Machine-learning estimates, not calculations

surrogate HSE06 gives I hopping via vacancies in ZnSe in F-43m (zinc-blende, on Se's site, paired with a vacancy of Se, charge -1) a migration barrier of 2.72 eV.